Machine-learning estimates, not calculations

compound  symmetry  case  functional  result
rutile GeO₂  -  C interstitial migration, 4+ charge state  surrogate hybrid DFT (HSE06)  migration barrier 1.27 eV
β-Ga₂O₃  C2/m  Cu interstitial neighboring a S substitutional on O  ML-estimated hybrid DFT (HSE06)  binding energy of the complex for (S(O)-Cuᵢ)′ formed from S(O)× + Cuᵢ′ (positive means attraction) 0.43 eV
orthorhombic Si₂N₂O  -  Sc interstitial migration, 3+ charge state  surrogate DFT (r2SCAN)  migration barrier 1.14 eV
ferroelectric orthorhombic HfO₂  -  vanadium interstitial neighboring a F substitutional on O  ML-estimated hybrid DFT (HSE06)  binding energy of the complex for neutral pair from neutral constituents (positive means attraction) 1.09 eV
β-Si₃N₄  P6₃/m  vanadium interstitial neighboring the O interstitial  ML-estimated hybrid DFT (HSE06)  binding energy of the complex for (Oᵢ-vanadiumᵢ)′′ formed from Oᵢ′′ + vanadiumᵢ× (positive means attraction) 0.81 eV
BAs  F-43m  Cd migration by the vacancy mechanism, zinc-blende, on B's site, paired with a vacancy of B, charge +2  estimated DFT (r2SCAN)  migration barrier 3.37 eV
cubic diamond (C)  -  substitutional Re neighboring substitutional N  ML-hybrid DFT (HSE06)  binding energy of the complex for neutral pair from neutral constituents (positive means attraction) 3.72 eV
tetragonal ZrO₂  -  Ru interstitial migration, 1+ charge state  ML-estimated hybrid DFT (HSE06)  migration barrier 2.27 eV